At the ML-r2SCAN+U+rVV10 level, CoFe10K18Br6F42 in P1, no. 1 shows an effective mass of a hole (m*_h) of 23.0 mₑ. At the ML-r2SCAN+U level, Fe15CrMnSbO22 in P1, no. 1 shows an effective mass of a hole (m*_h) of 17.7 mₑ. According to ML-r2SCAN+U, NiAs2O4 in P42/mbc, no. 135 has an effective mass of a hole (m*_h) of 2.69 mₑ. According to ML-r2SCAN+rVV10, Mg4FrP3 in P4/mmm, no. 123 has an effective mass of a hole (m*_h) of 1.13 mₑ. At the ML-r²SCAN level, CuAlMg2As2Se7 in Amm2, no. 38 shows an effective mass of a hole (m*_h) of 1.11 mₑ. At the ML-r²SCAN level, NbCu2NdSr2O8 in I4/mcm, no. 140 shows an effective mass of a hole (m*_h) of 0.62 mₑ. According to ML-r²SCAN, AsVO5 in P21/c, no. 14 has an effective mass of a hole (m*_h) of 4.8 mₑ. According to ML-r²SCAN, TaCuBi2O6 in P21/c, no. 14 has an effective mass of a hole (m*_h) of 3.5 mₑ. At the ML-r2SCAN+U level, UKI5 in C2/c, no. 15 shows an effective mass of a hole (m*_h) of 7.6 mₑ. According to ML-r2SCAN+rVV10, C6H14N2O2V in P-1, no. 2 has an effective mass of a hole (m*_h) of 23.3 mₑ. At the ML-r²SCAN level, Sn3La2Rb2O10 in I4/mmm, no. 139 shows an effective mass of a hole (m*_h) of 3.6 mₑ. According to ML-r²SCAN, Zn3Mg9S4O8 in P-1, no. 2 has an effective mass of a hole (m*_h) of 1.45 mₑ. According to ML-HSE06 with spin-orbit coupling where it matters, averaged at 300 K, beryllium phosphide in P31m, no. 157 (carriers: both) has a HSE06 mean hole effective mass m_h* of 0.38 mₑ. At the ML-r2SCAN+rVV10 level, PtTl4P2S8 in P-1, no. 2 shows an effective mass of a hole (m*_h) of 1.64 mₑ. According to ML-r2SCAN+rVV10, Ge8H8HgEr4S2 in Fdd2, no. 43 has an effective mass of a hole (m*_h) of 0.79 mₑ. According to ML-r²SCAN, Fr7KF24 in Im-3 has an effective mass of a hole (m*_h) of 17.0 mₑ.